Properties predicted by machine learning for real and hypothetical materials (not calculations):

At the ML-r2SCAN+rVV10 level, Pnma Co2Si(001) on Pmc21 InGaN2(110) [wurtzite (10-10)] (remark: this method failed a lab check) shows a work per unit area to separate the interface into two free surfaces of 2.63 J m-2.

According to ML-r2SCAN+rVV10, P4/mmm MnAl(201) on P212121 BaGeO3(001) (remark: this method failed a lab check) has a work per unit area to separate the interface into two free surfaces of 0.90 J m-2.

At the ML-r2SCAN+rVV10 level, the YRh<sub>2</sub>(111)/TaVO<sub>5</sub>(100) interface (remark: this method failed a lab check) shows a work per unit area to separate the interface into two free surfaces of 2.54 J m-2.

According to ML-r2SCAN+rVV10, the RbHgF<sub>3</sub>(110)/AlAs(110) interface (remark: this method failed a lab check) has a work per unit area to separate the interface into two free surfaces of 2.08 J m-2.

At the ML-r2SCAN+rVV10 level, C2/c MgGeO3(110) on Fm-3m Li2Te(111) (remark: this method failed a lab check) shows a work per unit area to separate the interface into two free surfaces of 0.60 J m-2.

At the ML-r2SCAN+rVV10 level, R-3c AlF3(11-20) on F-43m GaP(110) (remark: this method failed a lab check) shows a work per unit area to separate the interface into two free surfaces of 0.58 J m-2.

According to ML-r2SCAN+rVV10, the MnIr(110)/ZnSiN<sub>2</sub>(100) interface (remark: this method failed a lab check) has a work per unit area to separate the interface into two free surfaces of 2.64 J m-2.

At the ML-r2SCAN+rVV10 level, P-3m1 MgBr2(0001) on P4/mbm RbAlF4(001) (remark: this method failed a lab check) shows a work per unit area to separate the interface into two free surfaces of 0.12 J m-2.

At the ML-r2SCAN+rVV10 level, the TiW(111) [bcc (111)]/Ti<sub>2</sub>GaC(0001) interface (remark: this method failed a lab check) shows a work per unit area to separate the interface into two free surfaces of 4.44 J m-2.

At the ML-r2SCAN+rVV10 level, the BaPd(010)/SrSn<sub>2</sub>As<sub>2</sub>(0001) interface (remark: this method failed a lab check) shows a work per unit area to separate the interface into two free surfaces of 0.73 J m-2.

At the ML-r2SCAN+rVV10 level, the tetragonal MoO<sub>2</sub>(101)/Zr<sub>3</sub>Te(110) interface (remark: this method failed a lab check) shows a work per unit area to separate the interface into two free surfaces of 4.31 J m-2.

At the ML-r2SCAN+rVV10 level, the BaSe(100)/PbBrF(001) interface (remark: this method failed a lab check) shows a work per unit area to separate the interface into two free surfaces of 0.39 J m-2.

According to ML-r2SCAN+rVV10, P63/mmc SrIn2P2(0001) on Ima2 Ca2Ga2O5(010) (remark: this method failed a lab check) has a work per unit area to separate the interface into two free surfaces of 1.45 J m-2.

At the ML-r2SCAN+rVV10 level, F-43m SiC(110) on Pm-3m CsPbCl3(110) (remark: this method failed a lab check) shows a work per unit area to separate the interface into two free surfaces of 0.99 J m-2.

At the ML-r2SCAN+rVV10 level, Fd-3m LaMg2(110) on Pm-3m BaSnO3(100) (remark: this method failed a lab check) shows a work per unit area to separate the interface into two free surfaces of 3.43 J m-2.

At the ML-r2SCAN+rVV10 level, the TiB(101)/Co<sub>2</sub>MnAl(110) interface (remark: this method failed a lab check) shows a work per unit area to separate the interface into two free surfaces of 4.49 J m-2.

According to ML-r2SCAN+rVV10, the NiSb(10-11)/GaAs(100) interface (remark: this method failed a lab check) has a work per unit area to separate the interface into two free surfaces of 1.97 J m-2.

According to ML-r2SCAN+rVV10, P42/mnm MnF2(110) on Pm-3m ErMg(100) (remark: this method failed a lab check) has a work per unit area to separate the interface into two free surfaces of 2.31 J m-2.

According to ML-r2SCAN+rVV10, the Sc<sub>2</sub>O<sub>2</sub>S(0001)/Ti<sub>2</sub>O<sub>3</sub>(11-20) interface (remark: this method failed a lab check) has a work per unit area to separate the interface into two free surfaces of 1.72 J m-2.

According to ML-r2SCAN+rVV10, the AlAs(110)/LaNbO<sub>4</sub>(22-1) interface (remark: this method failed a lab check) has a work per unit area to separate the interface into two free surfaces of 1.25 J m-2.

According to ML-r2SCAN+rVV10, the Ag<sub>3</sub>Sn(001)/Ag<sub>2</sub>ZnSnS<sub>4</sub>(001) interface (remark: this method failed a lab check) has a work per unit area to separate the interface into two free surfaces of 0.80 J m-2.

At the ML-r2SCAN+rVV10 level, the Ir<sub>2</sub>Si(010)/NbGe<sub>2</sub>(0001) interface (remark: this method failed a lab check) shows a work per unit area to separate the interface into two free surfaces of 4.18 J m-2.

At the ML-r2SCAN+rVV10 level, the V<sub>3</sub>Sn(100)/body-centered cubic W(110) interface (remark: this method failed a lab check) shows a work per unit area to separate the interface into two free surfaces of 4.92 J m-2.

At the ML-r2SCAN+rVV10 level, the TiO(20-1)/NaI(100) interface, lattice match 2 (remark: this method failed a lab check) shows a work per unit area to separate the interface into two free surfaces of 0.48 J m-2.